The Co_Zn–Zn_Co double antisite in CoZn3 (space group Pm-3m, No. 221) (charge: 0) was studied in ML-DFT-r2SCAN, where its formation energy of a close antisite pair equals 0.1 eV.
The (010) surface of BTeCl (space group Pnma) was studied in ML-r2SCAN+rVV10, where its surface energy γ equals 0.2 J/m2.
The Te_Zn–Zn_Te double antisite in SrZn5TeS5 (space group P1, No. 1) (charge: 0) was studied in ML-r2SCAN+rVV10, where its formation energy of a close antisite pair equals 3.9 eV.
Within ML-DFT-r2SCAN, Zn3Mn2Ag (space group P4/mmm, No. 123) is found to have an estimated E_gap of 0.0 eV.
Within ML-DFT-r2SCAN, melt-quenched amorphous SrZrCo (atomic ratio Sr:Zr:Co = 73:17:10) (remark: a learned potential made the glass; the modulus is about 15% above a fully relaxed glass's) is found to have a Young's modulus E of 18 GPa.
NaNbO3/Na0.5Ag0.5TaO3 on PbHf0.75Ti0.25O3(001) was studied in an ML model of a dielectric-dependent hybrid with spin–orbit coupling (remark: this method failed a lab check), where its valence-band offset (first layer minus the second layer) equals -0.1 eV.
Within ML-DFT-r2SCAN, Cr4Rh5In (space group R-3m, No. 166) is found to have a formation energy of -0.2 eV/atom.
SrCa9Ga7Rh13 (space group I23) was studied in ML-r2SCAN, quasi-harmonic to first order, where its r2SCAN-calculated average linear thermal expansivity at room temperature equals 12 ppm/K.
Within ML-DFT-r2SCAN, orthorhombic cadmium metastannate is found to have a high-frequency dielectric constant ε∞ of 4.7.
The (11-20) face of Ba2La2ZnTi3O12 (space group R-3, No. 148) was studied in ML-DFT-r2SCAN, where its valence band maximum below the vacuum level equals 6.1 eV.
Within ML-r2SCAN, quasi-harmonic to first order, Th3N4 (space group R-3m) is found to have a r2SCAN-calculated average linear thermal expansivity at room temperature of 8 ppm/K.
a-Pr0.6Si0.4O1.24N0.31 in contact with InAs was studied in ML-r2SCAN with hybrid band edges (remark: a learned potential made the glass; this method failed a lab check; 4f levels left out), where its conduction-band offset (insulator minus the semiconductor) equals 3.3 eV.
Within ML-DFT-r2SCAN, ZnFe3ZrN5 (space group P63mc) is found to have an electronic dielectric permittivity εel (r2SCAN meta-GGA) of 11.
Au and Si on each other's sites in Ni2Au2Si (space group P-3m1) (charge: 0) was studied in ML-DFT-r2SCAN, where its formation energy of a close antisite pair equals 1.3 eV.
Ba5Sr5P6Cl2O24 (space group P6_3/m, No. 176) was studied in ML-DFT-r2SCAN, where its mh* equals 9 m_e.
Within ML-r2SCAN+rVV10, Li2MgI4 (space group Fd-3m, No. 227) is found to have a bulk modulus B0 of 22 GPa.
An interstitial lithium atom in copper selenite (CuSeO3) (space group P2_1/m, No. 11) was studied in ML-r2SCAN+rVV10 with HSE06 band edges (remark: further charges may be stable), where its (+1/0) level relative to the valence band maximum equals 2.5 eV.
F-43m SiGe(110) on I-42d CaGeN2(110) was studied in ML-r2SCAN+rVV10 with HSE06 band edges, where its valence-band offset (film minus the substrate) equals 1.9 eV.
Within ML-DFT-HSE06, Sr2ZnO3 (space group C2/c, No. 15) (remark: without LO-TO splitting) is found to have a highest-frequency Γ mode without LO–TO splitting of 661 cm^-1.
Na3LiFe4O12 (space group R-3, No. 148) was studied in ML-DFT-r2SCAN, where its effective mass of electrons equals 6 m_e.
Y6Ir2I7 (space group C2/m) was studied in ML-r2SCAN+rVV10, where its formation energy equals -1.3 eV/atom.
Within ML-r2SCAN+rVV10, ScCuGeS4 (space group P2_12_12, No. 18) is found to have an isotopically pure average lattice thermal conductivity at room temperature (r2SCAN, BTE) of 2.9 W/mK.
Within ML-r2SCAN+rVV10, a neutral holmium vacancy defect in holmium monotelluride (HoTe) (space group Fm-3m, No. 225) (in the holmium-rich limit) is found to have a defect formation enthalpy ΔHf of 0.0 eV.
Within ML-r2SCAN+rVV10, Rb2PtC2(10-10) deposited on Pb3O4(100) (remark: this method failed a lab check) is found to have an interface separation energy of 0.5 J/m2.